{"compound": "orthorhombic ruthenium iridium silicide RuIr3Si2(1 3 0) slab", "space_group": "Pmc21", "method": "an ML model of the study of adsorption in HSE06 (starting from r²SCAN's structures)", "HSE06 ΔE_ads(H) [eV]": -0.86}
{"compound": "orthorhombic ordered Y6Zn2Se1.5S1.5", "space_group": "Amm2", "method": "ML-DFT (r2SCAN)", "enthalpy of formation [eV per atom]": -1.29}
{"compound": "monoclinic calcium beryllium cadmium phosphide Ca8BeCd3P8", "space_group": "C2", "method": "ML-r²SCAN+rVV10", "hole effective mass mh* [m₀]": 0.64}
{"compound": "amorphous Fe63Co20Ni10Ge7", "method": "ML-DFT (r2SCAN)", "remark": "a learned potential made the glass", "formation energy per atom [eV per atom]": 0.05}
{"compound": "monoclinic hafnium tungsten oxide HfWO4(1 5 1) slab", "space_group": "C2/m", "system": "from the bulk band edges", "method": "ML-r²SCAN+U", "valence band maximum below the vacuum level [eV]": 5.52}
{"compound": "orthorhombic calcium gallium antimonide Ca5Ga2Sb6", "space_group": "Pbam", "system": "H_i center", "method": "ML-r²SCAN+rVV10 with HSE06 band edges", "remark": "further charges may be stable", "charge-state transition level (0/-1) referenced to the VBM [eV]": 0.15}
{"compound": "orthorhombic CaY3Zn4Co12Ir4", "space_group": "Immm", "method": "ML-DFT (r2SCAN)", "estimated bandgap energy [eV]": 0.00}
{"compound": "monoclinic sodium lithium aluminum telluride Na2LiAl3Te6", "space_group": "C2/c", "method": "ML-DFT (r2SCAN)", "estimated bandgap energy [eV]": 2.43}
{"compound": "Cu (111) deposited on LiTaO3 (10−10) (lithium niobate type)", "method": "ML-r²SCAN+rVV10", "remark": "this method failed a lab check", "work of separation [J/m^2]": 0.88}
{"compound": "RaNbO2N", "space_group": "P1", "method": "ML-DFT (r2SCAN)", "εs": 37.7}
{"compound": "amorphous Hf61Y29Cu10 oxide", "method": "ML-r²SCAN+rVV10", "remark": "a learned potential made the glass", "Young's modulus E [GPa]": 133}
{"compound": "SiTe2Se6 in bilayer form", "method": "ML-r²SCAN+rVV10", "remark": "this method failed a lab check", "work of separation [J/m^2]": 0.284}
{"compound": "orthorhombic lanthanum yttrium copper germanide La7Y3Cu2Ge8", "space_group": "Fddd", "method": "ML-DFT (r2SCAN)", "shear modulus G [GPa]": 39.4}
{"compound": "tetragonal ZnGeAs2 (110)/antifluorite Li2O (111)", "method": "ML-r²SCAN+rVV10 with HSE06 band edges", "valence band lineup (ZnGeAs2 measured from Li2O) [eV]": 0.68}
{"compound": "hexagonal Ti-Ni-Sn compound Ti6NiSn2", "space_group": "P-62m", "method": "ML-DFT (r2SCAN)", "shear modulus G [GPa]": 62}
{"compound": "cubic ordered AuGa1.5Al0.5(2 2 1) slab", "space_group": "Pn-3m", "method": "ML-DFT (r2SCAN)", "work function [eV]": 4.43}